Estimates from a network trained on simulations for materials that may not exist (not calculations):

* GeTeSe4 (space group Cmcm), neutral Se vacancy, Se-rich: ML-r2SCAN ΔEf 0.41 eV
* CsSnSb (space group P63mc): ML-r²SCAN+rVV10 ΔEf -0.44 eV/atom
* KSmW2O8 (space group C2/c): ML-HSE06 high-frequency dielectric constant 3.82
* Ni3(PO4)2 (space group Cmce): ML-HSE06 predicted E_gap 4.97 eV